Q: What does an ML model of the study of adsorption in HSE06 (starting from r²SCAN's structures) give for Sn2Au2O7(111) (Fd-3m)?
A: The OH adsorption energy (HSE06) is 1.14 eV.

Q: What does an ML model of the study of adsorption in HSE06+D4 (starting from r²SCAN's structures) give for the (100) surface of CsMnSe2 (I-4m2)?
A: The ΔE_ads of H (HSE06-D4) is -0.05 eV.

Task: estimate the ML-RPBE result for Mn6B(001) (C2/c).
Answer: Ead of O using RPBE -1.23 eV

Q: What does ML-RPBE give for Fe2Si(013) (Pnma)?
A: The Ead of Cl using RPBE is -1.12 eV.